Machine-learning estimates, not calculations

ML-predicted r²SCAN+rVV10 gives the Pnma Ir<sub>2</sub>Si(010)/R-3m CaCN<sub>2</sub>(01-12) interface (remark: this method failed a lab check: work of separation) a work of separation of 1 J/m².